Estimates, from a fitted model

For each compound: ML-estimated formation enthalpy [eV per atom]; ML-estimated atomic volume [Å³ per atom]; ML-estimated melting point [K]; ML-estimated Young's modulus [GPa]; ML-estimated Debye temperature θ_D [K]
F1 I1 is -0.87, 25, 350, 19, 138
Au5 Ga3 is -0.16, 17.0, 720, 73, 172
CsLiBr2 is -1.97, 32, 780, 21, 158
Cs9 N5 Pt1 Sr2 is -0.29, 34, 780, 19, 115
BiS0.9Te0.1Br is -0.55, 27, 780, 32, 146
N2 Ni3 is 0.03, 9.2, 1400, 210, 458
Gd2 Ni5 is -0.35, 15.4, 1400, 120, 281
TiTlS is -0.91, 19.7, 1400, 80, 213
Pb0.93Sr0.07S is -0.61, 26, 1300, 72, 197
Ag1 Li1 S1 is -0.78, 17.5, 1200, 57, 273
Al5 Co3 is -0.46, 13.0, 1600, 220, 589
Cl1 H1 Mn1 is -0.90, 15.9, 900, 41, 283
Ba1 Br3 Cs1 is -2.42, 40, 1000, 21, 142
Ru2 Y1 is -0.26, 17.7, 2000, 120, 263
Fe3 Pr3 Se13 Si2 is -1.13, 24, 1300, 58, 226
F8 Mg3 is -3.30, 11.4, 990, 100, 525
K1 Na1 O1 is -1.36, 17.1, 1000, 51, 369
O4 Sr3 is -2.72, 16.3, 1800, 110, 379
Al1 Co2 Ho1 (Fm-3m, #225) is -0.42, 15.4, 1600, 160, 365
Cs2 F8 Gd1 Li3 is -3.49, 15.5, 970, 49, 283
Ba3 Ir1 O9 Si2 is -2.83, 14.6, 1800, 110, 346
P2 S3 is -0.25, 23, 580, 27, 226
O6 Ti2 Zr1 is -3.43, 10.9, 2200, 230, 622
Cl9 Fe1 I7 K1 is -0.63, 34, 410, 14, 121
Br1 F2 Na1 O2 is -1.10, 15.4, 480, 30, 253
Te0.51Pt1.49 is -0.13, 17.6, 1300, 90, 170
H1 V2 is -0.13, 9.8, 1600, 170, 523
Cl6 K2 Na1 Yb1 is -2.40, 28, 980, 29, 214
Ni1 Se4 Tl2 Zr1 (I-42m, #121) is -0.76, 25, 1200, 39, 160
N3 Nd4 O15 Rb3 is -2.17, 15.2, 1200, 70, 311
R-3m MgCu2C is 0.10, 12.1, 1200, 130, 369
Li4NF is -1.36, 9.9, 1100, 100, 716